A fitted model's guesses (not first-principles results).

| Compound | Symmetry | Method | Plasma frequency ω_p [eV] |
|---|---|---|---|
| Yb2MgGe2 | P4/mbm | ML-r2SCAN | 2.36 |
| NbPdPt | Imm2 | ML-r2SCAN | 5.84 |
| Ti5Pd4Pt | P4/mmm | ML-r2SCAN | 4.62 |
| Zn3BiAu12 | Cm | ML-r2SCAN | 5.13 |
| Pt2SnSb | I4_1md | ML-r2SCAN | 5.45 |
| FeCo8Zn3 | Cmc2_1 | ML-r2SCAN | 5.16 |
| LaAl4 | Imma | ML-r2SCAN | 3.82 |
| La8Mg15In2Si3Ir9 | P-6m2 | ML-r2SCAN | 2.43 |
| BaLaPd2 | I4_1md | ML-r2SCAN | 3.48 |
| Ti3Al2InIr6 | P4/mmm | ML-r2SCAN | 4.31 |
| La9SnSb2CS5 | P4/nmm | ML-r2SCAN+rVV10 | 2.83 |
| Au14HfSb | Amm2 | ML-r2SCAN | 4.42 |